Estimates, from a fitted model

# ML-estimated formation enthalpy [eV/at.]; ML-estimated thermal conductivity κ [W/(m K)]
WNi3 = -0.08 26.3
AgPF6 = -2.41 0.84
hafnium dinitride = -1.31 23.6
boron oxyfluoride = -2.82 7.7
Na2ReF6 = -2.65 1.64
SbPd2Cl7 = -0.76 1.32
Sn0.95In0.05Se2 [P-3m1] = -0.42 3.90
Na6EuS4 = -1.49 2.39
EuGeN2 = -0.85 8.4
cesium selenide = -1.32 0.78
SeSi = -0.43 7.0
P4N6O = -0.64 15.2
AgPN2 = -0.23 4.68
Os3O = -0.09 23.2
NaCaGaCl6 = -2.01 1.25
LaCd5 = -0.27 21.9
Ba3Cu6SiB6O20 = -2.27 2.92
chromium(II,III) oxide = -2.34 11.8
Nb3Sc11O24 = -3.62 2.08
RhOBr = -0.74 9.5
Er2LuTa11O32 = -3.26 2.14
Ga0.99Se0.01 = -0.07 42.1
lithium tetrafluoroaluminate = -3.72 7.0
Rb2CuCdBr6 = -1.30 0.69
Fe2W2O9 = -2.01 4.69
Ge3O4 = -1.66 5.3
RbFeBr4 = -1.17 1.00
Tm4Pb6W3O21 = -2.42 1.02
Nd2Gd2HgO7 = -3.23 1.53
AgBi2 = 0.04 14.4
AgRh = 0.19 58
MoCa2O5 [C2/m, no. 12] = -2.84 2.97